{"formula": "C6H17Cl2N3S5Pt", "sg": "P-1, #2", "xc": "ML-r2SCAN+rVV10 shifted to the HSE06 gap", "refractive index at long wavelengths": 1.95}